Surrogate-model predictions

| Crystal | Method | Remark | Work of separation [J m-2] |
|---|---|---|---|
| IrGe(011) covered by YbHg(100) | surrogate r²SCAN+rVV10 | - | 2.95 |
| CaF₂(110) covered by SnO(001) | surrogate r²SCAN+rVV10 | - | 0.27 |
| ZrRu(110) covered by WB(001) | surrogate r²SCAN+rVV10 | - | 4.8 |
| MgAl₂O₄(110) covered by KNbO₃(010) | surrogate r²SCAN+rVV10 | - | 2.47 |
| Pm-3m ZrRh3(110) on I-42d CuInSe2(110) | surrogate r²SCAN+rVV10 | this method failed a lab check: work of separation | 2.57 |
| K₂Se₃(100) covered by NiSi₂(110) | surrogate r²SCAN+rVV10 | this method failed a lab check: work of separation | 0.76 |
| BaTe(100) covered by C-type Pr₂O₃(100) | surrogate r²SCAN+rVV10 | - | 0.76 |
| K(110) deposited on NbSi₂(0001) (C40 type) | surrogate r²SCAN+rVV10 | this method has passed no lab check, and failed one on pairs that react | 0.93 |
| CaF₂(110) covered by AlAs(110) | surrogate r²SCAN+rVV10 | - | 1.17 |
| Pm-3m MgPd(100) on Pnma Sb2S3(100) | surrogate r²SCAN+rVV10 | this method failed a lab check: work of separation | 1.51 |
| TaN(101̄0) (P6̄2m) covered by Ni₃Ge(111) | surrogate r²SCAN+rVV10 | - | 3.75 |
| NiO(100) covered by Cu₂CdGeSe₄(001) | surrogate r²SCAN+rVV10 | - | 0.83 |
| HgF₂(111) covered by Ti₅Al₂C₃(0001) | surrogate r²SCAN+rVV10 | this method failed a lab check: work of separation | 5.89 |
| CoSi₂(111) covered by WP₂(021) | surrogate r²SCAN+rVV10 | - | 1.86 |
| SnSe(100) (Pnma) covered by RbSmSe₂(101̄4) | surrogate r²SCAN+rVV10 | - | 0.48 |
| RaF₂(111) covered by NdZn(111) | surrogate r²SCAN+rVV10 | this method failed a lab check: work of separation | 0.87 |
| I4/mcm Mo5Si3(100) on P63/mmc Hf(10-10) | surrogate r²SCAN+rVV10 | - | 4.59 |
| C2/m Sr2Ru3O10(10-1) on Pm-3m LaCd(100) | surrogate r²SCAN+rVV10 | - | 6.39 |
| cubic ZnS(100) covered by Ti₅Al₂C₃(0001) | surrogate r²SCAN+rVV10 | this method failed a lab check: work of separation | 2.96 |
| C2/m As2Te3(100) on Pnma GeSe(100) | surrogate r²SCAN+rVV10 | - | 0.23 |
| P63/mmc Ti3AlC2(0001) on P4/mmm FePt(101) | surrogate r²SCAN+rVV10 | - | 4.69 |
| Ca₃Ti₂O₇(100) covered by Pt₃Si(101̄) | surrogate r²SCAN+rVV10 | this method failed a lab check: work of separation | 1.66 |
| TiGe₂(010) covered by SrMg(111) | surrogate r²SCAN+rVV10 | - | 1.72 |
| P-3m1 Ag2F(01-11) on F-43m GaSb(110) | surrogate r²SCAN+rVV10 | this method failed a lab check: work of separation | 1.26 |